At the ML-r²SCAN+rVV10 level, Sc5SiTe4 [R-3m] shows an estimated band gap of 0.00 eV.
At the ML-r²SCAN+U level, ZnCu2WO6 [C2/c] shows an estimated band gap of 1.82 eV.
At the ML-DFT-r2SCAN level, Ag16Hg7PdGe8O32 [P1] shows an estimated band gap of 0.24 eV.
According to ML-r²SCAN+rVV10, tetragonal AuIn<sub>3</sub>Te<sub>4</sub> (gold indium telluride) [I4/mmm, tetragonal] has an estimated band gap of 0.00 eV.